Surrogate-model predictions

Immm Ti3B4(001) on P21/c LaVO4(001) was studied in ML-r²SCAN+rVV10 (remark: this method failed a lab check: work of separation), where its work of separation equals 2.09 J/m². Within ML-r²SCAN+rVV10, Fm-3m NaF(100) on P21/c Ba3P14(010) is found to have a work of separation of 0.2 J/m². Within ML-r²SCAN+rVV10, Pnma Sr3SiO(010) on P41212 SiO2(100) is found to have a work of separation of 2.42 J/m². Within ML-r²SCAN+rVV10, monoclinic molybdenum dioxide (010) on lead (111) is found to have a work of separation of 0.75 J/m². Within ML-r²SCAN+rVV10, the ruthenium aluminide (110)–Ga-terminated 211 MAX-type Ti₂GaC (0001) interface (remark: this method has passed no lab check, and failed one on pairs that react) is found to have a work of separation of 3.81 J/m². Within ML-r²SCAN+rVV10, Fm-3m Co2MnSi(110) on I-4 Zr3Te(100) is found to have a work of separation of 3.11 J/m². silver (111) on silicon (100) was studied in ML-r²SCAN+rVV10 (remark: this method failed a lab check: work of separation), where its work of separation equals 2.04 J/m². Within ML-r²SCAN+rVV10, hafnium carbide (100) on terbium (10-11) is found to have a work of separation of 2.51 J/m². LuPd (100) on AlB2-type yttrium disilicide (11-20) was studied in ML-r²SCAN+rVV10, where its work of separation equals 2.52 J/m². diplatinum silicide (100) on VIr₃ (100) was studied in ML-r²SCAN+rVV10, where its work of separation equals 4.82 J/m². barium zirconate (100) on AlGaAs₂ (001) [zincblende (100)] was studied in ML-r²SCAN+rVV10, where its work of separation equals 1.29 J/m². the cadmium (0001)–boron nitride (110) (zinc blende type) interface was studied in ML-r²SCAN+rVV10 (remark: this method failed its lab check), where its work of separation equals 0.64 J/m².